Estimated by a model fitted to DFT

With surrogate HSE06, we obtain for the 1NN complex of one N atom in an interstitial position with the Sc_Hf substitutional defect in m-HfO2 an energy gain upon Sc_Hf(-1) + N_i(+3) → Sc_Hf–N_i(+2) of 1.4 eV.
With surrogate HSE06, we obtain for the first-neighbour pair formed by a single O interstitial and Co at an interstitial site in bixbyite Y2O3 a binding energy (attraction positive) for Co_i(0) + O_i(-2) → Co_i–O_i(-2) of 0.22 eV.
With ML-predicted HSE06, we obtain for the nearest-neighbour configuration of Mg occupying one Hf site and one O atom in an interstitial position in HfZrO4 (space group Pc) (an ordered alloy) a binding energy (positive if they attract) (Mg_Hf(-2) + O_i(-2) → Mg_Hf–O_i(-4)) of -0.12 eV.
With ML-estimated HSE06, we obtain for the F_O-Re_Zn pair in wurtzite ZnO (remark: shallow levels aren't counted) a ε(+2/+1) − E_V of 2.29 eV.
Calculations on In(i) in charge state +3 in BeO (space group P63mc) (wurtzite) with ML-estimated r2SCAN yield an energy barrier for diffusion (excluding formation) of 1.73 eV.
Calculations on the Zr vacancy beside a Sn_Zr substitution in monoclinic ZrO2 (space group P21/c) with estimated HSE06 (remark: shallow levels aren't counted) yield a ε(-2/-4) above the valence band maximum of 2.03 eV.
With ML-estimated r2SCAN, we obtain for the La interstitial with charge +1 in Si3N4 (β-phase) a migration barrier of 0.35 eV.
With ML-estimated HSE06, we obtain for a complex of Ca substituting for W and an extra, interstitial Mn atom in tungstenite (WS2) (space group P63/mmc) a neutral binding energy of 3.39 eV.
Calculations on F at a site normally held by O with one N atom in an interstitial position as its nearest neighbour in β-Ga2O3 with ML-HSE06 yield a defect-pair binding energy for F_O(+1) + N_i(+2) → F_O–N_i(+3) of -0.87 eV.
With ML-estimated HSE06, we obtain for Nb on the W sublattice and a single Zn atom replacing W on neighbouring sites in bulk 2H-WSe2 an energy released by the reaction Nb_W(-1) + Zn_W(0) → Nb_W–Zn_W(-1) of 0.18 eV.
Calculations on the nearest-neighbour configuration of Ca at a site normally held by Al and an extra Al atom between lattice sites in corundum (Al2O3) with surrogate HSE06 (remark: shallow levels aren't counted) yield a ε(+2/0) above the valence band maximum of 6.5 eV.
Calculations on Cl in place of one N atom paired with a Si vacancy in orthorhombic Si2N2O with estimated HSE06 yield a neutral binding energy of 7.62 eV.
With ML-estimated HSE06, we obtain for Au in place of one C atom paired with W in place of one C atom in 4H-SiC (remark: shallow levels aren't counted) a E(+1/0) − E_VBM of 1.65 eV.
With ML-estimated HSE06, we obtain for a nearest-neighbor pair of interstitial Fe and In in place of one Sn atom in alpha-SnO (space group P4/nmm) a binding energy at E_F = the valence band's top of 0.69 eV.
With estimated HSE06, we obtain for Ca substituting for Si with Ca occupying one Zr site as its nearest neighbour in ZrSiO4 (space group I41/amd) (remark: shallow levels aren't counted) a transition level above valence band (-3/-4) of 2.88 eV.
With ML-HSE06, we obtain for C on Al's site next to Si on Al's site in 2H-AlN a fixed-charge binding energy (q = +1) of 0.58 eV.
With surrogate hybrid DFT (HSE06), we obtain for a complex of Ga-site Be and a vanadium interstitial defect in wurtzite gallium(III) nitride (space group P6$_{3}$mc) an E$_{b}$ for E$_{F}$ at the VBM (isolated defects minus complex) of 2.33 eV.
With ML-estimated r2SCAN, we obtain for interstitially diffusing Be in the +2 charge state in Cu2O (cuprite) a diffusion barrier of 0.67 eV.
With ML-estimated r2SCAN, we obtain for the I interstitial in the -1 charge state in rutile TiO2 an activation energy for migration of 1.17 eV.
Calculations on mobile interstitial Pd carrying total charge +1 in AlAs (space group F-43m) (zinc-blende) with ML-HSE06 yield a kinetic barrier to long-range diffusion of 0.4 eV.
With ML-estimated r2SCAN, we obtain for W_Zn bound to a nearest-neighbour Zn vacancy [-1] in ZnTe (zinc-blende) an activation energy for migration of 1.68 eV.
Calculations on a complex of a Ca atom occupying an In site and S replacing an O atom in bixbyite In2O3 (space group Ia-3) with estimated HSE06 yield a binding energy with pair and constituents neutral of 1.19 eV.
With ML-predicted hybrid DFT (HSE06), we obtain for iron on the silicon site next to the vanadium interstitial in zinc-blende SiGe (ordered alloy phase) (remark: shallow levels aren't counted) a transition level above valence band (+1/0) of 0.8 eV.
Calculations on Zn substituting for La paired with a Fe interstitial in rhombohedral LaAlO3 with ML-HSE06 yield a stabilization energy of the pair in Zn_La(0) + Fe_i(+3) → Zn_La–Fe_i(+3) of 1.78 eV.